Surrogate-model predictions

1. baddeleyite-type hafnium(IV) oxide, F at the O position paired with Nb at the Hf position: ML-HSE06 hybrid DFT binding energy E$_b$ (isolated defects minus complex) for neutral pair from neutral constituents 1.45 eV
2. wurtzite gallium mononitride, C at the Ga position paired with Y at the Ga position: estimated HSE06 hybrid DFT binding energy E$_b$ (isolated defects minus complex) for neutral pair from neutral constituents 0.75 eV
3. 4H-carborundum (P6$_3$mc), Be at the Si position paired with a Mn interstitial: ML-HSE06 hybrid DFT binding energy E$_b$ (isolated defects minus complex) for Fermi energy at the conduction band edge 1.3 eV
4. quartz (silicon(IV) oxide) (P3$_2$21), Al at the Si position paired with Te at the O position: surrogate HSE06 hybrid DFT binding energy E$_b$ (isolated defects minus complex) for ($\mathrm{Al_{Si}}$–$\mathrm{Te_{O}}$)$^{1-}$ from $\mathrm{Al_{Si}}^{1-}$ + $\mathrm{Te_{O}}^{0}$ 0.33 eV
5. bixbyite diindium trioxide (Ia-3), S at the O position paired with Sc at the In position: ML-HSE06 hybrid DFT binding energy E$_b$ (isolated defects minus complex) for neutral pair from neutral constituents -0.05 eV
6. romarchite (tin(II) oxide), P at the Sn position paired with a Co interstitial: ML-estimated HSE06 hybrid DFT binding energy E$_b$ (isolated defects minus complex) for neutral pair from neutral constituents 1.01 eV
7. magnesium monoxide (Fm-3m), C at the O position paired with Sn at the Mg position: ML-estimated HSE06 hybrid DFT binding energy E$_b$ (isolated defects minus complex) for ($\mathrm{C_{O}}$–$\mathrm{Sn_{Mg}}$)$^{1+}$ from $\mathrm{C_{O}}^{1-}$ + $\mathrm{Sn_{Mg}}^{2+}$ 2.51 eV
8. monoclinic gallium sesquioxide, Zr at the Ga position paired with a N interstitial: ML-estimated HSE06 hybrid DFT binding energy E$_b$ (isolated defects minus complex) for ($\mathrm{Zr_{Ga}}$–$\mathrm{N_{i}}$)$^{1+}$ from $\mathrm{Zr_{Ga}}^{1+}$ + $\mathrm{N_{i}}^{0}$ 0.18 eV